Machine-learning estimates, not calculations

Formula  Functional  Remark  Result
Fm-3m Cu(100) on Fm-3m Na2Te(110)  estimated r2SCAN+rVV10  this method failed a lab check: work of separation  work of interfacial separation 0.99 J/m^2
LiH(100) covered by Co2Al9(001)  estimated r2SCAN+rVV10  this method failed a lab check: work of separation  work of interfacial separation 1.18 J/m^2
Ni(111) on LiYF4(112) (scheelite structure)  estimated r2SCAN+rVV10  this method failed a lab check: a work of adhesion's change between two substrates  work of separation (WoS) 0.59 J/m^2
ScSb(100) covered by BaAg5(0001)  estimated r2SCAN+rVV10  -  work of interfacial separation 1.3 J/m^2
Pt2B(0001) covered by Ru(10-10)  estimated r2SCAN+rVV10  -  work of interfacial separation 4.32 J/m^2
P6/mmm YCo5(11-21) on Cmcm Pd3S(110)  estimated r2SCAN+rVV10  -  work of interfacial separation 3.53 J/m^2
I4/mcm Nb5Ge3(101) on Pm-3m BaMoO3(111)  estimated r2SCAN+rVV10  -  work of interfacial separation 3.36 J/m^2
Nb5Si3(100) covered by Re(0001)  estimated r2SCAN+rVV10  -  work of interfacial separation 4.59 J/m^2
monoclinic MoO2(100) covered by Mo5Si3(101)  estimated r2SCAN+rVV10  -  work of interfacial separation 2.47 J/m^2
R-3 CrCl3(0001) on Cm InGa3N4(010) [wurtzite (11-20)]  estimated r2SCAN+rVV10  -  work of interfacial separation 0.34 J/m^2
NbB(010) covered by ScNi2(110)  estimated r2SCAN+rVV10  -  work of interfacial separation 5.11 J/m^2
ZnSiAs2(110) covered by Pd3Sn(110)  estimated r2SCAN+rVV10  this method failed a lab check: work of separation  work of interfacial separation 2.09 J/m^2
Ta(110) covered by YMg(111)  estimated r2SCAN+rVV10  -  work of interfacial separation 2.5 J/m^2
MgGeAs2(110) covered by ThRh3(110)  estimated r2SCAN+rVV10  this method failed a lab check: work of separation  work of interfacial separation 3.33 J/m^2
TiN(100) covered by CuAl2(211)  estimated r2SCAN+rVV10  -  work of interfacial separation 1.45 J/m^2
Pt(111) covered by TmMg(100)  estimated r2SCAN+rVV10  -  work of interfacial separation 4.99 J/m^2